Surrogate-model predictions

corundum (Al2O3), arsenic on the oxygen site paired with tin in place of one aluminum atom | surrogate HSE06 | defect-pair binding energy for As_O(-1) + Sn_Al(+1) → As_O–Sn_Al(0) 1.41 eV
4H-SiC (P63mc), Co interstitial paired with Sn at a site normally held by Si at nearest-neighbour distance | ML-estimated HSE06 | charge-conserving binding energy for Sn_Si(0) + Co_i(0) → Sn_Si–Co_i(0) 0.13 eV
germanium, Mg_Ge-O_i complex | ML-predicted HSE06 | E_B (neutral) 0.51 eV
c-In2O3, Sn-on-In substitution adjacent to substitutional Cl on the O site | estimated HSE06 | binding energy for E_F pinned at the conduction band's bottom -0.67 eV
wurtzite ZnO, Li_i defect and Si at a site normally held by Zn on neighbouring sites | ML-predicted HSE06 | stabilization energy of the pair in Si_Zn(+2) + Li_i(+1) → Si_Zn–Li_i(+3) -1.03 eV
diamond cubic Si (Fd-3m), 1NN complex of Bi on the Si sublattice with the Mn interstitial | estimated HSE06 | binding energy (positive if they attract) (Bi_Si(+1) + Mn_i(+1) → Bi_Si–Mn_i(+2)) -0.16 eV
wurtzite AlN, In_Al substitutional defect and a single N vacancy side by side | ML-estimated HSE06 | binding energy (positive if they attract) (In_Al(0) + v_N(+1) → In_Al–v_N(+1)) 0.83 eV
2H-WSe2 (P63/mmc), nearest-neighbor pair of a Cr_i interstitial and Si on the Se site | ML-estimated HSE06 | binding energy evaluated at the conduction band's bottom 1.45 eV
wurtzite gallium nitride, Be in an interstitial position complexed with vanadium in an interstitial position | ML-estimated HSE06 hybrid DFT | complex binding energy (> 0 is attractive) for (Be_i-vanadium_i)[+4] formed from Be_i[+2] + vanadium_i[+2] -1.3 eV
beta-Ga2O3 (C2/m), B on Ga's site next to P on O's site | ML-predicted HSE06 | stabilization energy of the pair in B_Ga(0) + P_O(+1) → B_Ga–P_O(+1) 1.04 eV
β-Si3N4, nearest-neighbour configuration of the Nb_Si substitutional defect and one Nb atom in place of a host Si atom | ML-HSE06 | binding energy (positive if they attract) (Nb_Si(-1) + Nb_Si(0) → Nb_Si–Nb_Si(-1)) 1.34 eV
monoclinic HfO2, first-neighbour pair formed by In occupying one Hf site and Nb on the Hf sublattice | ML-HSE06 | fixed-charge binding energy for In_Hf(-1) + Nb_Hf(0) → In_Hf–Nb_Hf(-1) 0.07 eV
zinc-blende GaAs, complex of P on the As sublattice and the S-on-As substitution at nearest-neighbour separation | surrogate HSE06 | binding energy in the neutral charge state -0.01 eV
Cu2O (Pn-3m), first-neighbour pair formed by the F-on-O substitution and N occupying one O site | ML-HSE06 | pair binding energy (F_O(+1) + N_O(-1) → F_O–N_O(0)) 0.47 eV
alpha-quartz SiO2 (P3221), nearest-neighbour configuration of one I atom in place of a host O atom and the Zr_Si substitutional defect | ML-estimated HSE06 | association energy for I_O(+1) + Zr_Si(0) → I_O–Zr_Si(+1) 0.71 eV
InGaZnO4 (P2/m), Mn on Zn's site next to W on Zn's site, an ordered alloy | surrogate HSE06 | fixed-charge binding energy (q = +5) -0.93 eV